Within ML-HSE06 hybrid DFT, N(O) in rhombohedral RbSn2(PO4)3 in R-3, #148 (remark: further charges may be stable) is found to have a donor level (+/0) above Ev of 1.33 eV.
Within ML-HSE06 hybrid DFT, Bi(Ge) in orthorhombic GeO2 in Pbcn, #60 (remark: further charges may be stable) is found to have a donor level (+/0) above Ev of 2.26 eV.